Q: What does ML-DD-RSH-CAM give for oxygen-site nitrogen in KMg4(BO3)3 in Ama2 (remark: further charges may be stable)?
A: The acceptor ionization energy (-/0) is 4.69 eV.

Q: What does ML-r2SCAN give for ordered Cu2Cd0.875Zn0.125O4 in P-1?
A: The electron band mass is 3.3 m_0.

Task: estimate the ML-r2SCAN result for a neutral Fe vacancy in V4FeGaC2 in P-6m2 (Fe-rich).
Answer: energy of formation 1.27 eV

Task: estimate the ML-r2SCAN with HSE06 band edges result for a lutetium interstitial in Lu2TiO5 in Cmcm (remark: further charges may be stable).
Answer: transition level ε(0/+) measured from the VBM 4.14 eV

Task: estimate the ML-PBEsol result for SrLi8Cl in I4/mmm.
Answer: estimated energy gap 0.00 eV

Q: What does ML-r2SCAN+rVV10 give for trigonal CaCd2P2(10-11) with an orthorhombic Ir2Si(010) overlayer (remark: this method failed a lab check)?
A: The ideal work of separation is 1.80 J m⁻².

Q: What does ML-RPBE give for the (100) surface of CuGa in C2/m?
A: The electron work function is 4.28 eV.

Task: estimate the ML-r2SCAN result for Pt3Ti deposited on a-HfSiO4 (remark: a learned potential made the glass; this method failed a lab check).
Answer: effective metal work function 4.91 eV

Q: What does ML-r2SCAN+rVV10 give for Rb5KO2S in P4/mmm?
A: The hole mass is 2.16 m_0.

Task: estimate the ML-r2SCAN result for a-Sb0.46Te0.31S0.23 (remark: a learned potential made the glass).
Answer: static relative permittivity εr 38.9

Q: What does ML-r2SCAN give for the (10-11) Nd2Hf2V2Re4Hg7 surface in R32?
A: The electron work function is 3.87 eV.

Q: What does ML-r2SCAN give for Cu2PdSn in Ama2?
A: The estimated energy gap is 0.00 eV.

Task: estimate the ML-r2SCAN result for a-Ta0.45Si0.34Y0.21O2.12 (remark: a learned potential made the glass).
Answer: estimated band gap (tail states included) 3.93 eV

Task: estimate the ML-r2SCAN+rVV10 result for a-Hf0.81K0.1La0.09O1.805 (remark: a learned potential made the glass).
Answer: density 8.58 g/cm3

Task: estimate the ML-HSE06 result for Nb2Co2AlP in I-42d.
Answer: high-frequency dielectric constant ε∞ 20.1

Task: estimate the ML-r2SCAN result for LaNiZnAl5 in Imm2.
Answer: estimated energy gap 0.00 eV